Learned estimates of DFT results for materials that may not exist (not first-principles results).

When Yb2NiAs2 (P63/mmc) is calculated with ML-r2SCAN, the resistivity ρ at 300 K is 51 uOhm cm.
When monoclinic Zn4PdHf5 (P2_1/c, no. 14) is calculated with ML-PBEsol + spin-orbit coupling, the resistivity ρ at 300 K is 82 uOhm cm.
We ran ML-PBEsol + spin-orbit coupling on Fe3Sn4 (R-3m) and found that its resistivity ρ at 300 K is 35.8 uOhm cm.
When CuPSe (Pmn21) is calculated with ML-PBEsol, the resistivity ρ at 300 K is 33.5 uOhm cm.